Estimates, from a fitted model

# ML-estimated formation enthalpy [eV/atom]; ML-estimated volume per atom [Å³ per atom]; ML-estimated room-temperature thermal conductivity [W/mK]
Cs6KAlGa2F16 is -3.2 19.3 0.87
NdAgS2 is -1.5 22 1.01
Eu3Mo3Se is -0.48 24 1.93
MnNi2Cd3 (#227) is -0.11 16.2 27.5
RbCrICl3 is -1.5 29 0.87
CuSnS2 is -0.46 21 1.46
Sc0.5Al0.5N (#186) is -1.8 11.4 18.7
Li15Sb4 is -0.66 17.8 5.7